Machine-learning estimates, not calculations

surrogate HSE06 predicts that substitutional gallium on the beryllium site paired with substitutional niobium on the beryllium site in wurtzite BeO has a complex binding energy for (Ga_Be-Nb_Be)⁰ from Ga_Be⁺¹ + Nb_Be⁻¹ (energy cost of separating the pair) of 1.83 eV.
ML-HSE06 gives Re on Hf's site next to interstitial Cr in monoclinic HfO2 [P21/c] a complex binding energy for neutral defects (energy cost of separating the pair) of 0.89 eV.
ML-estimated r²SCAN gives germanium hopping between interstitial positions in zincblende AlAs (q=0) a migration barrier of 0.87 eV.
ML-predicted HSE06 predicts that substitutional phosphorus on the gallium site paired with carbon in an interstitial position in cubic GaAs has a complex binding energy for neutral defects (energy cost of separating the pair) of 1.66 eV.
surrogate HSE06 gives substitutional hafnium on the gallium site paired with substitutional silicon on the gallium site in zincblende GaP (remark: shallow levels aren't counted) a (+1/0) thermodynamic transition level below the conduction band edge of 0.01 eV.
surrogate HSE06 gives substitutional silicon paired with substitutional tin in diamond-cubic Ge [Fd3̄m, no. 227] a complex binding energy for neutral defects (energy cost of separating the pair) of 0.01 eV.
ML-predicted HSE06 predicts that substitutional cadmium on the gallium site paired with hydrogen in an interstitial position in β-Ga₂O₃ has a complex binding energy for Fermi level at the host's own trapped hole's level (energy cost of separating the pair) of 0.01 eV.
ML-HSE06 gives Sb on Si's site next to Ti on Si's site in β-Si3N4 [P63/m] a complex binding energy for (Sb_Si-Ti_Si)⁰ from Sb_Si⁺¹ + Ti_Si⁻¹ (energy cost of separating the pair) of 0.77 eV.